ML estimates for real and hypothetical materials (not simulated directly):

Formula & Symmetry & Method & mh [m₀] \\
\hline
CdMn2UO6 & Cmc21 & ML-r2SCAN+U & 4.5 \\